Estimates for ideal, clean interfaces

At the ML-predicted r²SCAN+rVV10 level, I-42m Cu2CdSiTe4(103) on P63mc GaN(10-10) shows a work of separation of 1 J/m².

At the ML-predicted r²SCAN+rVV10 level, an I-43d Bi<sub>4</sub>Si<sub>3</sub>O<sub>12</sub> (100)/Cmcm CsCuO (100) junction shows a work of separation of 0.7 J/m².

At the ML-predicted r²SCAN+rVV10 level, an I4/m Ti<sub>4</sub>O<sub>5</sub> (100)/Pnma PdSi (101) junction shows a work of separation of 2.3 J/m².

At the ML-predicted r²SCAN+rVV10 level, a P4/mmm BaNb<sub>4</sub>O<sub>6</sub> (001)/Pm-3m Pd<sub>3</sub>Sn (111) junction shows a work of separation of 1.4 J/m².

According to ML-predicted r²SCAN+rVV10, Sb (0001) on NbSi<sub>2</sub> (0001) (C40 type) (remark: this method has passed no lab check, and failed one on pairs that react) has a work of separation of 1.2 J/m².

At the ML-predicted r²SCAN+rVV10 level, P4/nmm TaMoN(001) on Cc Cu2SiSe3(010) (remark: this method failed a lab check: work of separation) shows a work of separation of 1.1 J/m².

At the ML-predicted r²SCAN+rVV10 level, a P4/nmm BiOBr (001)/Pnma Sb<sub>2</sub>Se<sub>3</sub> (100) junction shows a work of separation of 0.2 J/m².

At the ML-predicted r²SCAN+rVV10 level, a P-3m1 MgBr<sub>2</sub> (0001)/P6<sub>3</sub>/mmc Li<sub>3</sub>As (10-10) junction shows a work of separation of 0.2 J/m².

According to ML-predicted r²SCAN+rVV10, P4/mmm Ca3BN3(110) on C2/c Nb2O5(100) has a work of separation of 1.6 J/m².

According to ML-predicted r²SCAN+rVV10, P4/nmm TaMoN(001) on Cmcm VB(111) has a work of separation of 2.4 J/m².

According to ML-predicted r²SCAN+rVV10, a P4/mbm Mo<sub>3</sub>B<sub>2</sub> (201)/Fm-3m LiI (100) junction (remark: this method failed a lab check: work of separation) has a work of separation of 0.7 J/m².

According to ML-predicted r²SCAN+rVV10, Tl(0001) on Ni2Si(210) (Co2Si structure) (remark: this method has passed no lab check, and failed one on pairs that react) has a work of separation of 1.6 J/m².